CVTe$_4$ [P6/mmm, #191] / ML-r2SCAN+rVV10 / Pugh ratio (K/G) 1.8
Hg$_2$SnGeAs$_4$ [I$\bar{4}$2m, #121] / ML-r2SCAN+rVV10 / Pugh ratio (K/G) 2.4
CRu$_2$Ga$_{10}$ [Cmcm, #63] / ML-r2SCAN meta-GGA / Pugh ratio (K/G) 1.8
BaH$_{16}$C$_9$SO$_6$ [P$\bar{1}$, #2] / ML-r2SCAN+rVV10 / Pugh ratio (K/G) 2.3
Rb2Mo3As3 [P-6m2] / ML-r2SCAN meta-GGA / Pugh ratio (K/G) 1.7
Li$_5$Sn$_2$Ge$_2$Au$_5$ [P4/mmm, #123] / ML-r2SCAN meta-GGA / Pugh ratio (K/G) 3.4
Y$_2$PtAu$_3$Al$_4$ [P$\bar{4}$m2, #115] / ML-r2SCAN meta-GGA / Pugh ratio (K/G) 3.1
Cr$_2$CuAs$_2$ [Immm, #71] / ML-r2SCAN+rVV10 / Pugh ratio (K/G) 2.0
BaCo(SeO$_4$)$_2$ [R$\bar{3}$, #148] / ML-r2SCAN+U / Pugh ratio (K/G) 1.7
SrPd(SO$_4$)$_2$ [R$\bar{3}$, #148] / ML-r2SCAN meta-GGA / Pugh ratio (K/G) 1.9
MgGaON [Pca2$_1$, #29] / ML-r2SCAN meta-GGA / Pugh ratio (K/G) 2.1
Sc2SiZn6 [P6/mmm] / ML-r2SCAN meta-GGA / Pugh ratio (K/G) 1.6
KGa$_3$F$_8$ [P4/nmm, #129] / ML-r2SCAN+rVV10 / Pugh ratio (K/G) 2.4
Ti2Cu3O2(NO3)2(SeO3)2 [Cmc21] / ML-r2SCAN+rVV10 / Pugh ratio (K/G) 2.1
Ba$_2$In$_2$RuPt$_2$ [P3m1, #156] / ML-r2SCAN meta-GGA / Pugh ratio (K/G) 2.8
Cd4Bi6O13 [Amm2] / ML-r2SCAN meta-GGA / Pugh ratio (K/G) 2.5
Sc$_3$NiCu$_2$Pt$_3$ [P$\bar{6}$2m, #189] / ML-r2SCAN meta-GGA / Pugh ratio (K/G) 3.1
ZrP$_3$O$_9$ [Cc, #9] / ML-r2SCAN meta-GGA / Pugh ratio (K/G) 1.5
RuPd$_3$Au$_4$ [P4/mmm, #123] / ML-r2SCAN meta-GGA / Pugh ratio (K/G) 4.2
YTa$_7$Al$_{28}$PPt$_8$ [F$\bar{4}$3m, #216] / ML-r2SCAN meta-GGA / Pugh ratio (K/G) 1.7
AlInSiPd$_8$ [P6$_3$/mmc, #194] / ML-r2SCAN meta-GGA / Pugh ratio (K/G) 3.5
La3Ge4 [Cmcm] / ML-r2SCAN meta-GGA / Pugh ratio (K/G) 1.6
ZnNiMnO$_4$ [P4$_1$22, #91] / ML-r2SCAN+U / Pugh ratio (K/G) 2.5
Ca$_2$GdCu$_3$O$_7$ [Cmmm, #65] / ML-r2SCAN meta-GGA / Pugh ratio (K/G) 2.3